Machine-learning estimates, not calculations

formula & symmetry & system & functional & result \\
\hline
alpha-SnO & - & substitutional Be on the Sn site with N substituting for O as its nearest neighbour & ML-estimated HSE06 & reaction energy gain for Be_Sn(0) + N_O(-1) + h⁺ → Be_Sn–N_O(0) 0.44 eV \\
polar orthorhombic HfO2 & - & H interstitial adjacent to K at a site normally held by Hf & estimated HSE06 & binding energy of the pair in charge state -2 0.97 eV \\
C-type Sc2O3 & - & nearest-neighbor pair of an extra, interstitial Cr atom and a N atom occupying an O site & ML-HSE06 & complex binding energy for total charge -1 0.43 eV \\
α-quartz SiO2 & - & Fe at an interstitial site in the first coordination shell of interstitial Li & surrogate HSE06 & neutral complex dissociation energy 1.2 eV \\
zinc-blende CdTe & - & Ga_Cd-Be_i pair & estimated HSE06 & neutral binding energy 0.27 eV \\
wurtzite ZnO & - & vacancy of O next to interstitial Cr & estimated HSE06 & complex binding energy for total charge +1 0.74 eV \\
bulk 2H-MoS2 & - & one Ag atom in place of a host Mo atom paired with a single Re atom replacing Mo at nearest-neighbour distance & ML-predicted HSE06 & pair binding energy (Ag_Mo(-2) + Re_Mo(+1) → Ag_Mo–Re_Mo(-1)) 1.03 eV \\
bulk 2H-WS2 & - & substitutional cadmium on the tungsten sublattice next to silicon on the tungsten site & ML-HSE06 & binding energy with pair and constituents neutral 0.77 eV \\
cubic Y2O3 & Ia-3 & K occupying one Y site directly beside an interstitial H atom & ML-HSE06 & defect-pair binding energy for K_Y(-2) + H_i(-1) → K_Y–H_i(-3) -0.43 eV \\
rutile SnO2 & P42/mnm & nearest-neighbour configuration of a single N interstitial and Fe at a site normally held by Sn & surrogate HSE06 & complex binding energy, Fe_Sn(0) + N_i(0) → Fe_Sn–N_i(0) 0.61 eV \\
wurtzite AlN & P63mc & P on N's site next to interstitial Li & ML-estimated HSE06 & energy lowering upon pairing, P_N(0) + Li_i(+1) → P_N–Li_i(+1) 0.18 eV \\
alpha-Al2O3 & R-3c & interstitial F next to interstitial O & ML-predicted HSE06 & binding energy (positive if they attract) (F_i(0) + O_i(+1) → F_i–O_i(+1)) 1.01 eV \\
Hf0.5Zr0.5O2 in hafnia's polar orthorhombic form, with Hf and Zr in alternate (001) planes & - & one O atom in an interstitial position and a vacant Zr site side by side & ML-predicted HSE06 & neutral binding energy 2.2 eV \\
β-Si3N4 & - & one Al atom in place of a host Si atom and substitutional O on the N site side by side & ML-predicted HSE06 & binding energy (positive if they attract) (between neutral defects) 4.84 eV \\
anatase TiO2 & I41/amd & interstitial Mn next to Nb substituting for Ti & surrogate HSE06 & charge-neutral pair binding energy 0.03 eV \\
4H-SiC & P63mc & Si on C's site next to interstitial vanadium (V, which isn't a vacancy) & ML-predicted HSE06 & pair binding energy (neutral defects, positive = bound) 0.64 eV \\
monoclinic ZrO2 & - & F on O's site next to S on O's site & surrogate HSE06 & Fermi-level-dependent binding energy at mid-gap 0.23 eV \\
germanium & - & substitutional Al on the Ge site and Zn on the Ge sublattice side by side & estimated HSE06 & binding energy (attraction positive) for Al_Ge(-1) + Zn_Ge(-2) → Al_Ge–Zn_Ge(-3) -0.93 eV \\
zinc-blende GaAs & F-43m & As_Ga-Ge_Ga complex & ML-estimated HSE06 & defect-pair binding energy for As_Ga(+2) + Ge_Ga(+1) → As_Ga–Ge_Ga(+3) -0.57 eV \\
rhombohedral LaAlO3 & - & Be occupying one La site paired with the V_Al defect at nearest-neighbour distance & surrogate HSE06 & energy lowering upon pairing, Be_La(0) + v_Al(0) → Be_La–v_Al(0) 1.19 eV \\
wurtzite GaN & - & I on the N sublattice and one Re atom in place of a host Ga atom on neighbouring sites & ML-estimated HSE06 & charge-neutral pair binding energy 1.62 eV \\
monoclinic Ga2O3 & - & Mo_Ga-H_i complex & ML-HSE06 & complex binding energy, Mo_Ga(0) + H_i(+1) → Mo_Ga–H_i(+1) 0.1 eV \\
2H-WSe2 & P63/mmc & Mg_W-Sn_W complex & ML-HSE06 & complex binding energy with E_F at the valence band's top 0.62 eV \\
tetragonal SrTiO3 & - & S in place of one O atom next to a missing O atom & ML-estimated HSE06 & pair binding energy (S_O(0) + v_O(+2) → S_O–v_O(+2)) 0.21 eV \\